| crystal | space group | theory | direct absorption at 589 nm [per μm] |
|---|---|---|---|
| CeH2CAs2O6 | C2/m, no. 12 | ML-r2SCAN+U shifted to the HSE06 gap | 0 |
| Mg2MnSbN4 | P-1 | ML-r2SCAN shifted to the HSE06 gap | 5 |
| Na3Li2Mg5Ga10Se20 | Cmcm | ML-r2SCAN+rVV10 shifted to the HSE06 gap | 1 |
| Hf3V4O16 | P-1 | ML-r2SCAN+U shifted to the HSE06 gap | 0 |
| Li3GaGeSe5 | Cc, no. 9 | ML-r2SCAN+rVV10 shifted to the HSE06 gap | 0 |
| Rb2NpGeSe4 | P2/m, no. 10 | ML-r2SCAN+rVV10 shifted to the HSE06 gap | 5 |
| ordered Ba0.2Ca0.8Te | C2/m, no. 12 | ML-r2SCAN shifted to the HSE06 gap | 0 |
| RaV2(P2O7)2 | P4/nbm | ML-r2SCAN+U shifted to the HSE06 gap | 0 |
| Li6Sc(BO3)3 | P2_1/c, no. 14 | ML-r2SCAN shifted to the HSE06 gap | 0 |
| Ba2Ca2BiSbSe | I4mm, no. 107 | ML-r2SCAN shifted to the HSE06 gap + spin-orbit coupling | 24 |
| Ba2Ni7F18 (barium nickel fluoride) | P-1, no. 2 | ML-r2SCAN shifted to the HSE06 gap | 0 |
| C32H26N2O2S4 | Cc, no. 9 | ML-r2SCAN+rVV10 shifted to the HSE06 gap | 0 |
| LaVS4 | I41/amd | ML-r2SCAN shifted to the HSE06 gap | 0 |
| K3Er2Tl6IrBr18 | C2/c, no. 15 | ML-r2SCAN shifted to the HSE06 gap + spin-orbit coupling | 0 |
| KLiPbS2 (potassium lithium lead sulfide) | P-1, no. 2 | ML-r2SCAN+rVV10 shifted to the HSE06 gap | 0 |
| Cs9Ag3Br8Cl4 | Cccm | ML-r2SCAN shifted to the HSE06 gap + spin-orbit coupling | 0 |
| RbLiZrS3 | C2/c | ML-r2SCAN+rVV10 shifted to the HSE06 gap | 0 |
| Na2BaMnV2O8 | P-3m1, no. 164 | ML-r2SCAN+U shifted to the HSE06 gap | 0 |
| Sr2HoSbO6 | P2_1/c, no. 14 | ML-r2SCAN shifted to the HSE06 gap + spin-orbit coupling | 0 |
| Ca2Cu3RuO6 (calcium copper ruthenium oxide) | C2, no. 5 | ML-r2SCAN shifted to the HSE06 gap | 8 |
| BaCoS(PS4) | P-1 | ML-r2SCAN+U shifted to the HSE06 gap | 11 |
| Cs4AuI2Br | P2/m, no. 10 | ML-r2SCAN+rVV10 shifted to the HSE06 gap | 0 |
| BiTeF | P6_3mc, no. 186 | ML-r2SCAN shifted to the HSE06 gap + spin-orbit coupling | 20 |
| CuMgInS3 (copper magnesium indium sulfide) | Cm, no. 8 | ML-r2SCAN+rVV10 shifted to the HSE06 gap | 3 |
| C18H12Dy2Se14 | P-1, no. 2 | ML-r2SCAN+rVV10 shifted to the HSE06 gap | 3 |
| BiInS3 | P21/m | ML-r2SCAN shifted to the HSE06 gap + spin-orbit coupling | 9 |
| CaMgSn2S4 (calcium magnesium tin sulfide) | P2/m, no. 10 | ML-r2SCAN+rVV10 shifted to the HSE06 gap | 2 |
| Rb2Zr(OH)6 | P-3, no. 147 | ML-r2SCAN+rVV10 shifted to the HSE06 gap | 0 |
| Ba2HgF6 (barium mercury fluoride) | Immm, no. 71 | ML-r2SCAN shifted to the HSE06 gap | 0 |
| C22H28N2O2Se2 | Cm, no. 8 | ML-r2SCAN+rVV10 shifted to the HSE06 gap | 0 |
| RbNaZnO2 (rubidium sodium zinc oxide) | C2/c, no. 15 | ML-r2SCAN shifted to the HSE06 gap | 0 |
| Cu2SrIn2S5 (copper strontium indium sulfide) | Cm, no. 8 | ML-r2SCAN shifted to the HSE06 gap | 6 |